Estimates from a network trained on simulations for materials that may not exist (not first-principles results):

a-Hf₀.₉₆Al₀.₀₄O₀.₁₄N₁.₂₃ by ML-r²SCAN with HSE06's shift (remark: a learned potential made the glass; this method failed a lab check) -> predicted optical band gap E_g from the Tauc plot 2.80 eV
a-Te₅₂N₄₈ by ML-r²SCAN with HSE06's shift (remark: a learned potential made the glass; this method failed a lab check) -> predicted optical band gap E_g from the Tauc plot 1.16 eV
a-Sb₅₁Ta₄₉ by ML-r²SCAN with HSE06's shift (remark: a learned potential made the glass; this method failed a lab check) -> predicted optical band gap E_g from the Tauc plot 1.91 eV
amorphous Si95C5 oxynitride with 87% N by ML-r²SCAN with HSE06's shift (remark: a learned potential made the glass; this method failed a lab check) -> predicted optical band gap E_g from the Tauc plot 4.50 eV
amorphous TiO₂/MgO-doped ZrO₂ (12 mol% TiO₂ and 6 mol% MgO) by ML-r²SCAN with HSE06's shift (remark: a learned potential made the glass; this method failed a lab check) -> predicted optical band gap E_g from the Tauc plot 4.53 eV
a-ZrO₂-TiO₂-GeO₂ (35 mol% TiO₂ and 26 mol% GeO₂, balance ZrO₂) by ML-r²SCAN with HSE06's shift (remark: a learned potential made the glass; this method failed a lab check) -> predicted optical band gap E_g from the Tauc plot 4.40 eV
a-Si₀.₇₃Al₀.₂₇O₁.₅N₀.₂₄ by ML-r²SCAN with HSE06's shift (remark: a learned potential made the glass; this method failed a lab check) -> predicted optical band gap E_g from the Tauc plot 6.07 eV
a-Bi₂O₃-PbO-TiO₂ (molar ratio 44.9:43.5:11.6) by ML-r²SCAN with HSE06's shift (remark: a learned potential made the glass; this method failed a lab check) -> predicted optical band gap E_g from the Tauc plot 2.96 eV
a-SnO₂-In₂O₃-ZrO₂ (molar ratio 77.4:7.5:15.1) by ML-r²SCAN with HSE06's shift (remark: a learned potential made the glass; this method failed a lab check) -> predicted optical band gap E_g from the Tauc plot 2.67 eV
amorphous Ge25Sb27Se25Y23 by ML-r²SCAN with HSE06's shift (remark: a learned potential made the glass; this method failed a lab check) -> predicted optical band gap E_g from the Tauc plot 1.01 eV
amorphous Si53Al36Ca11 oxynitride with 12% N by ML-r²SCAN with HSE06's shift (remark: a learned potential made the glass; this method failed a lab check) -> predicted optical band gap E_g from the Tauc plot 5.95 eV
a-Ge₄₁Ga₃₄As₁₇Te₈ by ML-r²SCAN with HSE06's shift (remark: a learned potential made the glass; this method failed a lab check) -> predicted optical band gap E_g from the Tauc plot 0.62 eV